Learned estimates of DFT results for materials that may not exist:

CsHoSrTe3 (space group #63), Sr_Cs defect | ML-r2SCAN+rVV10 with HSE06 band edges (remark: further charges may be stable; 4f levels left out) | transition level above valence band (0/-1) 2.24 eV